At the ML-r2SCAN level, amorphous Zr56Ta26Ge18 oxide (remark: a learned potential made the glass) shows a static dielectric constant of 19.
According to ML-r2SCAN, amorphous Se67Te26Sb7 (remark: a learned potential made the glass) has a static dielectric constant of 20.
At the ML-r2SCAN level, amorphous Ta2O5-MgO (molar ratio 61.3:38.7) (remark: a learned potential made the glass) shows a static dielectric constant of 17.
According to ML-r2SCAN, amorphous Ga18As9Te73 (remark: a learned potential made the glass) has a static dielectric constant of 26.
According to ML-r2SCAN, amorphous SnO2-HfO2 (molar ratio 59:41) (remark: a learned potential made the glass) has a static dielectric constant of 16.
At the ML-r2SCAN level, amorphous HfO2-La2O3-Al2O3 (molar ratio 61.1:28.5:10.4) (remark: a learned potential made the glass) shows a static dielectric constant of 20.
According to ML-r2SCAN, amorphous Se88Ni12 oxide (remark: a learned potential made the glass) has a static dielectric constant of 9.
At the ML-r2SCAN level, amorphous Hf61La39 oxynitride with 17% N (remark: a learned potential made the glass) shows a static dielectric constant of 23.
At the ML-r2SCAN level, a-Si17.7Y14.4B9.1O35.3N23.5 (remark: a learned potential made the glass) shows a static dielectric constant of 11.
At the ML-r2SCAN level, amorphous Sb59As41 (remark: a learned potential made the glass) shows a static dielectric constant of 34.
According to ML-r2SCAN, amorphous P43Se53Te4 (remark: a learned potential made the glass) has a static dielectric constant of 11.
According to ML-r2SCAN, amorphous Y67H17C11O5 (mass density 2.474 g cm⁻³) (remark: a learned potential made the glass) has a static dielectric constant of 16.
At the ML-r2SCAN level, amorphous Si0.23N0.37H0.4 (mass density 2.210 g cm⁻³) (remark: a learned potential made the glass) shows a static dielectric constant of 5.7.
According to ML-r2SCAN, amorphous Zn44Ga35Al21 oxide (remark: a learned potential made the glass) has a static dielectric constant of 11.
At the ML-r2SCAN level, amorphous Zr0.41Hf0.32Ba0.27O1.26N0.31 (remark: a learned potential made the glass) shows a static dielectric constant of 19.
At the ML-r2SCAN level, amorphous TeO2-MgO (molar ratio 70:30) (remark: a learned potential made the glass) shows a static dielectric constant of 16.